Values estimated by a neural network for real and hypothetical materials (not first-principles results).

Calculations on Sr3AlAs3 (space group P21/c) with ML-r2SCAN yield a hole effective mass of 1.15 m0. Calculations on Pr6N3Se4Cl (space group Pnma, No. 62) with ML-r2SCAN yield a hole effective mass of 1.99 m0.